A fitted model's guesses for known or invented materials.

* Hf0.56Ti0.29Te0.15O2 glass: ML-r2SCAN with HSE06's shift (remark: a learned potential made the glass; this method failed a lab check) estimated Tauc gap 4.1 eV
* amorphous Si65Hf35 oxide: ML-r2SCAN with HSE06's shift (remark: a learned potential made the glass; this method failed a lab check) estimated Tauc gap 6.2 eV
* amorphous Y77Al11Hf7Si5 oxynitride with 45% N: ML-r2SCAN with HSE06's shift (remark: a learned potential made the glass; this method failed a lab check) estimated Tauc gap 3.3 eV
* amorphous Si29Te9Ga10Se52: ML-r2SCAN with HSE06's shift (remark: a learned potential made the glass; this method failed a lab check) estimated Tauc gap 2.0 eV
* amorphous Zr62Hf34Cu4 oxide: ML-r2SCAN with HSE06's shift (remark: a learned potential made the glass; this method failed a lab check) estimated Tauc gap 4.9 eV
* P6S68Sb26 glass: ML-r2SCAN with HSE06's shift (remark: a learned potential made the glass; this method failed a lab check) estimated Tauc gap 2.0 eV
* Si0.51Hf0.27Ta0.22O2.11 glass: ML-r2SCAN with HSE06's shift (remark: a learned potential made the glass; this method failed a lab check) estimated Tauc gap 5.3 eV
* As57Ge23Te20 glass: ML-r2SCAN with HSE06's shift (remark: a learned potential made the glass; this method failed a lab check) estimated Tauc gap 0.6 eV